Estimates, from a fitted model

Columns: ML-estimated lattice parameter [nm]; ML-estimated thermal conductivity λ [W/(m K)]; ML-estimated enthalpy of formation [eV/at.]
LaNiSbO (P4/nmm, No. 129) 0.418 3.96 -1.88
Dy(MnV₂)₄ (I4/mmm, No. 139) 0.87 11.3 -0.13
LuGa₂Fe₃ (P6/mmm, No. 191) 0.579 8.5 -0.34
Ca₂Sr₃Ta₄O₁₅ (P3̄m1, No. 164) 0.549 1.44 -3.30
H₇BaEr₂B₁₅O₃₀ (R32, No. 155) 1.16 2.49 -2.54
HoP₂Rh₂ (I4/mmm, No. 139) 0.396 20.7 -1.14
GdCuInF (P4/nmm, No. 129) 0.453 13.2 -1.57
LiCoAlF₆ (P4₂/mnm, No. 136) 0.514 3.65 -3.22
La₃Ag₀.₈₁SnS₅.₆Se₁.₄ (P6₃, No. 173) 1.03 0.83 -1.74
Ba₃InTe₄I (I4/mcm, No. 140) 0.99 0.55 -1.56
Na₂PtBr₆ (Fm3̄m, No. 225) 0.90 0.72 -1.03
CdInAsTe (R3m, No. 160) 0.445 3.61 -0.37
LaSb₃In (P4/nmm, No. 129) 0.526 9.1 -0.67
Cs₄GeSe₄ (P4̄3n, No. 218) 1.29 0.500 -1.21
Sb₄TeSe₂ (R3̄m, No. 166) 0.419 0.70 -0.16
LaAl₃Ni (I4mm, No. 107) 0.436 25.1 -0.59
Zr6Ca8MnO21 (R-3c) 0.68 2.62 -3.52
Nd3ZnAlS7 (P63) 0.97 0.99 -1.94
K2CaC4N4 (R-3c) 1.14 2.40 -0.39
Na₅CrP₂O₈Br₂ (P3, No. 143) 0.98 1.54 -2.32
RbBa₄ZnO₄(CO₃)₂ (I4̄2m, No. 121) 0.81 1.12 -2.51
CsSn₀.₅₇Ge₀.₄₃Br₃ (Pm3̄m, No. 221) 0.70 0.51 -1.33
LuZn₂ (I4/mmm, No. 139) 0.473 27.6 -0.42
Sn₀.₂Zn₀.₈ (Fm3̄m, No. 225) 0.73 60 0.00